However they are worded, all statements below give machine-learned estimates of the named method's results, not calculations or measurements. Some random noise has been added.

Within ML-estimated HSE06, the E_bind (positive if bound) for neutral pair from neutral constituents for the As_{Al}–Ag_{i} center in alpha-aluminum oxide (#167) comes to 1.9 eV.
Entry for a Hf–Hf defect pair ($\mathrm{Hf_{i}}$–$\mathrm{Hf_{i}}$) in 4H-SiC: ML-estimated HSE06 binding energy (positive if they attract) (between neutral defects) = 2.31 eV.
Modelling a defect pair of a gold substitutional on zinc and the copper interstitial (Au(Zn)–Cu(i)) in wurtzite zinc monoxide with ML-estimated HSE06, one finds that the binding energy (> 0 is attractive) for neutral defects is 4.0 eV.
[ML-estimated HSE06] The pairing energy for neutral defects (positive if bound) for a Si–Au defect pair (Si(O)–Au(i)) in theta-Al2O3 is 0.0 eV.
The ML-estimated HSE06 value of the defect binding energy (pair and separate parts all uncharged, positive means bound) for the nearest-neighbour pair of the Cu adatom and a single As atom replacing Mo in 1L-MoTe2 is about 2.73 eV.
In the ML-estimated HSE06 description of Ag on Ga's site next to Sb on Ga's site in zinc-blende GaP (F-43m), the binding energy (positive if they attract) (between neutral defects) is 2.57 eV.
We consider Ni on Si's site next to interstitial Cr in Si2N2O (Cmc21), for which the ML-estimated HSE06 E_bind (neutral pair from neutral constituents, positive means attraction) is 6.4 eV.
For a vacancy of O next to P on Y's site in cubic Y2O3 (Ia-3), the ML-estimated HSE06 E_b (isolated defects minus complex) for neutral defects is 1.45 eV.
Q: What is the ML-estimated HSE06 pairing energy (energy released on pairing) for neutral defects for the (Bi<sub>Ga</sub> + Zn<sub>Ga</sub>) complex in monoclinic Ga<sub>2</sub>O<sub>3</sub>? A: 3.5 eV.
